Surrogate-model predictions

estimated r2SCAN+rVV10 gives P63/mmc K3Bi(0001) on Cmcm InBr(010) a work of separation of 0.47 J/m². estimated r2SCAN+rVV10 predicts that P63/mmc Sr(10-10) on P63/mmc MoS2(0001) (remark: this method failed a lab check: work of separation) has a work of separation of 1.18 J/m².